ML estimates for known or invented materials

At the ML-r2SCAN level, orthorhombic ordered Ba$_{2.25}$Sr$_{0.75}$PdO$_6$ (Fmm2) shows a bulk modulus of 86 GPa.
According to an ML model of the study of adsorption in HSE06+D4 (starting from r2SCAN's structures), an orthorhombic Mn$_3$IrAl(111) slab (P2$_1$2$_1$2$_1$) has an adsorption energy of OH by HSE06+D4 of -1.4 eV.
At the ML-r2SCAN level, triclinic Ru$_8$Nb$_7$Ge$_5$ (P1) shows a shear modulus of 91 GPa.
According to ML-r2SCAN, a neutral N vacancy in Zr2WN2 (P4/nmm) (N-rich) has a formation energy of 3.1 eV.
According to ML-HSE06, triclinic (NO)(BrF$_5$)(NO$_3$) (P$\bar{1}$) has a predicted band gap of 3.7 eV.
According to ML-r2SCAN+rVV10, monoclinic Be$_6$Sb$_2$PN (P2$_1$/c) has a shear modulus of 63 GPa.
According to ML-HSE06, Ca6Sc2Al4O15 (C2) has an electronic permittivity of 3.2.
According to ML-r2SCAN, tetragonal TbRuAsO (P4/nmm) has a bulk modulus of 114 GPa.
According to ML-r2SCAN+rVV10, the ferric oxide (01$\bar{1}$2)/ferroelectric orthorhombic zirconia (110) interface (remark: this method failed a lab check) has a work of separation of 2.2 J/m².
According to ML-r2SCAN, triclinic V$_2$GaSn$_2$Ir (P$\bar{1}$) has a predicted band gap of 0.0 eV.
According to ML-r2SCAN, a triclinic InTaO(231) slab (P1) has a work function of 4.0 eV.
At the ML-r2SCAN level, O-doped Ag at 800 K shows a free energy of segregation to grain boundaries of -0.3 eV.
According to ML-HSE06 + SOC, an In$_{0.25}$Al$_{0.125}$Ga$_{0.625}$As/Zn$_{0.4375}$Cd$_{0.1875}$Mg$_{0.375}$S heterostructure (substrate: GaAs(001)) (remark: this method failed a lab check) has an electron barrier from the first layer into the second of 0.2 eV.
At the ML-r2SCAN level, orthorhombic Ti$_2$PtO$_6$ (Cmmm) shows a formation energy of -2.4 eV/atom.
At the ML-r2SCAN level, monoclinic C$_7$H$_5$ClO$_2$Ru (P2$_1$/c) shows an electronic permittivity by r2SCAN of 3.3.
At the ML-r2SCAN level, the (110) Na5Ti2CoSeO6 surface (P4/mmm, No. 123) shows an ionization energy of 2.5 eV.